Task: estimate the ML-r2SCAN+D3 result for amorphous As44Ge6Zn8Te42 (remark: a learned potential made the glass).
Answer: formation energy 0.04 eV/atom